crystal  space group  system  method  remark  result
hexagonal Zr$_{3}$SiC$_{2}$  No. 194  -  ML-HSE06  -  estimated band gap 0.00 eV
orthorhombic Mn$_{2}$SrF$_{6}$  No. 60  -  ML-r2SCAN+U  -  bulk modulus 71 GPa
amorphous Sn88In8Si4 oxide  -  -  ML-r²SCAN  a learned potential made the glass  static dielectric constant 14.4
melt-quenched amorphous hafnium lanthanum silicon lead oxide (Hf$_{0.62}$La$_{0.14}$Si$_{0.15}$Pb$_{0.09}$O$_{1.84}$)  -  -  ML-r2SCAN with HSE06's shift  a learned potential made the glass; this method failed a lab check  estimated Tauc gap 4.73 eV
monoclinic TiLa$_{23}$  No. 15  (310) surface plane  ML-PBEsol  -  surface energy 0.80 J/m2
triclinic C$_{10}$H$_{22}$O$_{4}$SeSn$_{2}$  No. 2  -  ML-r2SCAN+rVV10  -  estimated band gap 4.23 eV
tetragonal Ru$_{2}$Mg$_{2}$As  No. 127  -  ML-PBEsol  -  shear modulus 54 GPa
orthorhombic AmZnCsTe$_{3}$  No. 63  -  ML-r²SCAN  -  phonon-limited resistivity at 300 K 97 μΩ cm